formula, space group, system, theory, remark, result
Ga2Te3, Imm2, "Ga_i, at the chemical potential limit most favorable to the defect", ML-r²SCAN+rVV10 with HSE06 band edges, further charges may be stable, ΔH_f (E_F = E_VBM + E_g/2) 1.70 eV
Ti13Si3B20, P-6m2, -, ML-DFT-PBEsol, -, incompressibility 234 GPa